Within ML-r²SCANh, CsRb2KV2O7 (C2/m) (remark: without LO-TO splitting) is found to have a highest zone-center phonon of 941 cm-1.